Estimates for ideal, clean interfaces

1. orthorhombic ZrGe2 (010)/Td-TaIrTe4 (001) stack: ML-predicted r2SCAN+rVV10 ideal work of separation (W_sep) 1.04 J m⁻²
2. cubic SnF3 (100)/rhombohedral CuRhO2 (01-12) stack: ML-predicted r2SCAN+rVV10 ideal work of separation (W_sep) 0.69 J m⁻²
3. cubic TiIr3 (110)/tetragonal KrF2 (101) stack: ML-predicted r2SCAN+rVV10 (remark: this method failed a lab check: work of separation) ideal work of separation (W_sep) 4.59 J m⁻²
4. Fm-3m Al(100) on Immm Nb3B4(001): ML-predicted r2SCAN+rVV10 ideal work of separation (W_sep) 3.93 J m⁻²
5. hexagonal AuSn (10-11)/hexagonal Ti2AlC (0001) stack: ML-predicted r2SCAN+rVV10 ideal work of separation (W_sep) 3.42 J m⁻²
6. orthorhombic HfSi2 (021)/cubic Co2MnSi (110) stack: ML-predicted r2SCAN+rVV10 ideal work of separation (W_sep) 3.36 J m⁻²
7. Cu3Au (111) on S-terminated Ti2SC (0001): ML-predicted r2SCAN+rVV10 (remark: this method has passed no lab check, and failed one on pairs that react) separation work 1.51 J m⁻²
8. cubic Laves phase LuIr2 (111)/rhombohedral Ni3C (01-12) stack: ML-predicted r2SCAN+rVV10 ideal work of separation (W_sep) 4.57 J m⁻²